Machine-learning estimates, not calculations

At the ML-predicted HSE06 level, the nearest-neighbour pair of interstitial O and a vacant In site in bixbyite In2O3 (remark: shallow levels aren't counted) shows a E(0/-1) − E_VBM of 2.04 eV. According to estimated HSE06, a missing Ga atom beside Li on the Ga site in beta-Ga2O3 (space group C2/m) (remark: shallow levels aren't counted) has a thermodynamic charge transition level (-4/-5) from the valence band of 3.01 eV. According to surrogate HSE06, interstitial Cr next to interstitial K in bulk 2H-WSe2 (remark: shallow levels aren't counted) has a ε(+1/0) referenced to the valence band edge of 1.14 eV. According to ML-HSE06, substitutional Fe on the Si site next to a single P atom replacing N in beta-Si3N4 (remark: shallow levels aren't counted) has a ε(+2/+1) above the valence band maximum of 0.81 eV. According to ML-estimated HSE06, interstitial F next to interstitial Fe in zincite (ZnO) (remark: shallow levels aren't counted) has a position of the +1/0 level above the VBM of 1.86 eV. According to estimated HSE06, a vacancy of Ga next to interstitial Li in wurtzite GaN (remark: shallow levels aren't counted) has a -1/-2 ionization level above the VBM of 1.47 eV. At the surrogate HSE06 level, the Mg_Si-Si_C pair in 4H-SiC (remark: shallow levels aren't counted) shows an energy of the 0/-1 transition above the valence band top of 1.39 eV. According to ML-estimated HSE06, the Al_Hf-Te_O pair in m-HfO2 (remark: shallow levels aren't counted) has a ε(+1/-1) − E_V of 2.43 eV. According to ML-predicted HSE06, copper substituting for titanium next to a vacancy on the strontium site in tetragonal SrTiO3 (remark: shallow levels aren't counted) has a -4/-5 thermodynamic level (from VBM) of 2.06 eV. At the surrogate HSE06 level, a nearest-neighbor pair of silicon in place of one oxygen atom and aluminum on the tin site in rutile SnO2 (space group P42/mnm) (remark: shallow levels aren't counted) shows a ε(+3/+1) above the valence band maximum of 2.05 eV. According to ML-HSE06, a single Co interstitial next to Pt occupying one Si site in c-Si (remark: shallow levels aren't counted) has a transition level above valence band (0/-1) of 0.86 eV. According to surrogate HSE06, Li at an interstitial site and P occupying one Ge site on neighbouring sites in diamond-cubic Ge (remark: shallow levels aren't counted) has a +2/0 charge-state transition energy above the VBM of 0.55 eV. According to ML-estimated HSE06, N substituting for O adjacent to a single Sr atom replacing Sc in bixbyite Sc2O3 (remark: shallow levels aren't counted) has a (+4/+3) level measured from the valence band maximum of 0.28 eV. According to estimated HSE06, a Cl_Te substitution paired with substitutional K on the Zn sublattice in zinc-blende ZnTe (remark: shallow levels aren't counted) has a 0/-2 ionization level above the VBM of 2.09 eV. According to ML-HSE06, the S vacancy immediately neighbouring Br substituting for S in zinc-blende ZnS (remark: shallow levels aren't counted) has an energy of the +3/+1 transition above the valence band top of 1.15 eV. At the surrogate HSE06 level, a complex of a Nb_B substitution and substitutional sulfur on the nitrogen sublattice in cubic BN (remark: shallow levels aren't counted) shows a transition level above valence band (+3/+2) of 1.86 eV. At the ML-predicted HSE06 level, a single As vacancy adjacent to the Lu-on-Al substitution in cubic AlAs (remark: shallow levels aren't counted) shows a 0/-1 ionization level above the VBM of 1.3 eV. According to estimated HSE06, the Al_Mg-Cr_i pair in rock-salt MgO (remark: shallow levels aren't counted) has a transition level above valence band (+1/0) of 6.28 eV. According to ML-HSE06, a Ni interstitial beside Cd at a C site in diamond (remark: shallow levels aren't counted) has a (0/-1) level measured from the valence band maximum of 2.62 eV. At the estimated HSE06 level, Sc on Al's site next to interstitial Na in wurtzite AlN (remark: shallow levels aren't counted) shows a ε(+1/-1) above the valence band maximum of 5.21 eV. According to surrogate HSE06, a complex of substitutional N on the O site and Li at an interstitial site at nearest-neighbour separation in wurtzite BeO (space group P63mc) (remark: shallow levels aren't counted) has a +1/0 level relative to the VBM of 1.7 eV. At the surrogate HSE06 level, a nearest-neighbor pair of substitutional Ta on the Ga sublattice and Se substituting for P in zinc-blende GaP (space group F-43m) (remark: shallow levels aren't counted) shows a +2/+1 level, VBM-referenced of 0.65 eV. According to ML-HSE06, a C_i interstitial beside N on the As site in zinc-blende GaAs (remark: shallow levels aren't counted) has an energy of the +1/0 transition above the valence band top of 0.26 eV. At the surrogate HSE06 level, Y at a site normally held by Al next to the Cl interstitial in α-Al2O3 (remark: shallow levels aren't counted) shows a 0/-1 charge-state transition energy above the VBM of 4.45 eV. According to surrogate HSE06, a Cl_i interstitial beside carbon substituting for sulfur in molybdenite (MoS2) (space group P63/mmc) (remark: shallow levels aren't counted) has a 0/-1 level relative to the VBM of 0.62 eV. At the ML-HSE06 level, the C_O-Ge_Zr complex in HfZrO4 (space group Pc) (an ordered alloy) (remark: shallow levels aren't counted) shows a transition level above valence band (+4/+2) of 2.81 eV. According to estimated HSE06, Si on the O sublattice paired with an extra Fe atom between lattice sites at nearest-neighbour distance in fluorite CeO2 (remark: shallow levels aren't counted) has a -1/-2 thermodynamic level (from VBM) of 3.36 eV. According to ML-HSE06, a Te atom occupying an O site beside Ta on the Zr site in monoclinic ZrO2 (remark: shallow levels aren't counted) has a transition level above valence band (+7/+5) of 0.53 eV. At the surrogate HSE06 level, a Mn interstitial beside P substituting for Si in SiGe, ordered as zinc blende (the real alloy is random) (remark: shallow levels aren't counted) shows a ε(+1/0) referenced to the valence band edge of 0.84 eV. At the ML-predicted HSE06 level, a complex of Mg in place of one Ge atom and Sn in place of one Ge atom in α-quartz GeO2 (space group P3121) (remark: shallow levels aren't counted) shows a transition level for 0/-1 relative to the VBM of 2.73 eV. According to surrogate HSE06, Be substituting for W next to Sc occupying one W site in bulk 2H-WS2 (remark: shallow levels aren't counted) has a position of the -2/-3 level above the VBM of 1.48 eV. At the surrogate HSE06 level, the Sc_In-V_Ga pair in InGaZnO4 (space group P2/m) (an ordered alloy) (remark: shallow levels aren't counted) shows a +1/0 level relative to the VBM of 0.51 eV.